Estimates for ideal, clean interfaces

crystal, functional, remark, interfacial work of separation [J/m2]
Cmcm HfGe₂(010) deposited on F4̄3m ScAuSn(110), ML-estimated r2SCAN+rVV10, this method failed a lab check: work of separation, 2.26
Sr(111)/Ni₂Si(100) stack, ML-estimated r2SCAN+rVV10, "this method has passed no lab check, and failed one on pairs that react", 2.5
Fm3̄m HoS(100) deposited on Cmcm TiSi₂(001), ML-estimated r2SCAN+rVV10, -, 1.49
P6̄m2 TaN(101̄1) deposited on P3̄m1 Co₂AlSi₂(011̄1), ML-estimated r2SCAN+rVV10, -, 3.47
P2₁2₁2 Pd₇Se₄(010) deposited on P6₃/mmc Ti(101̄1), ML-estimated r2SCAN+rVV10, -, 4.48
P4/mmm TaRu(111) deposited on P4mm BaTiO₃(210), ML-estimated r2SCAN+rVV10, this method failed a lab check: work of separation, 2.49
Cmcm ZrTe₅(010) deposited on Pm3̄n Nb₃Au(100), ML-estimated r2SCAN+rVV10, -, 1.98
Fm3̄m TaC(100) deposited on Fd3̄m PrMg₂(100), ML-estimated r2SCAN+rVV10, -, 2.2